# Estimates from a network trained on simulations for real and hypothetical materials

## TiN(001)/rock salt-structured VC(110)
ML-r2SCAN+rVV10 results
remark: this method failed a lab check
work of separation W_sep: 3.04 J/m²

## TiReO2 [P63/mmc]
ML-r2SCAN meta-GGA results
B0: 258 GPa

## C15H11ClO2 [P-1]
ML-r2SCAN+rVV10 results
hole eff. mass: 8.5 m_0

## non-crystalline Si0.614C0.386:H (43 at.% H, mass density 2.101 g cm⁻³)
ML-r2SCAN meta-GGA results
remark: a learned potential made the glass
total dielectric constant (electronic + ionic): 7.49

## praseodymium yttrium sulfide PrY3S6 [P2_1/m]
ML-r2SCAN meta-GGA results
total (electronic + ionic) dielectric constant: 15.2

## Sr2GeSi2 [C2/m]
ML-r2SCAN meta-GGA results
estimated bandgap energy: 0.00 eV

## Mn8Te7S [R3m]
ML-r2SCAN+rVV10 results
G: 12.2 GPa

## cesium copper cobalt selenide Cs2CuCoSe4 [C2], neutral vacant Cu site, μ_Cu at the Cu-rich limit
ML-r2SCAN meta-GGA results
E_f: 1.21 eV